Surrogate-model predictions

rock-salt MgO, nearest-neighbor pair of sulfur at an oxygen site and substitutional calcium on the magnesium sublattice; estimated HSE06; energy released by the reaction Ca_Mg(0) + S_O(+2) → Ca_Mg–S_O(+2): 0.22 eV
Si3N4, C interstitial, q = 0, β-phase; surrogate HSE06; migration energy: 1.14 eV